Estimated by a model fitted to DFT

Crystal; Method; Remark; Work of separation W_sep [J m⁻²]
α-cristobalite-type SiO₂(001)/Zr(0001) interface; surrogate r2SCAN+rVV10; this method failed a lab check: a work of adhesion's change between two substrates; 3.2
marcasite-type NiSb₂(010) covered by C15 ZrW₂(110); surrogate r2SCAN+rVV10; -; 3.6
Fm-3m InTe(110) on Pnma SrTa2O6(100); surrogate r2SCAN+rVV10; this method failed a lab check: work of separation; 0.6
hexagonal Nb₂GaC(0001) covered by hexagonal NbSi₂(101̄0); surrogate r2SCAN+rVV10; -; 4.3
orthorhombic CaAg(111) covered by fcc Pb(111); surrogate r2SCAN+rVV10; -; 1.3
monoclinic Hf₂Te(001) covered by orthorhombic ScSi(010); surrogate r2SCAN+rVV10; -; 1.7
Pm-3m TiRu(100) on R-3m CaGa2As2(11-20); surrogate r2SCAN+rVV10; this method failed a lab check: work of separation; 3.3
Al-terminated Nb₂AlC(0001)/Hf(0001) interface; surrogate r2SCAN+rVV10; this method has passed no lab check, and failed one on pairs that react; 3.8
cubic NdSe(100) covered by α-V₂C(110); surrogate r2SCAN+rVV10; -; 2.5
fcc Ag(110) covered by hexagonal WC(112̄0); surrogate r2SCAN+rVV10; -; 2.4
half-Heusler LiZnN(110) covered by fcc Ag(111); surrogate r2SCAN+rVV10; this method failed a lab check: work of separation; 1.3
hexagonal SrAg₅(101̄0) covered by delafossite PtCoO₂(011̄2); surrogate r2SCAN+rVV10; -; 2.1
hexagonal Ho(101̄0) covered by tetragonal Ta₂Ni(110); surrogate r2SCAN+rVV10; -; 3.9
rhombohedral Tl₂O(0001) covered by tetragonal CuAlS₂(110); surrogate r2SCAN+rVV10; -; 0.3
cubic BaTe(100) covered by orthorhombic Y₄C₅(010); surrogate r2SCAN+rVV10; this method failed a lab check: work of separation; 0.9
orthorhombic Ca₂Ge(100) covered by orthorhombic Co₂Si(001); surrogate r2SCAN+rVV10; this method failed a lab check: work of separation; 1.6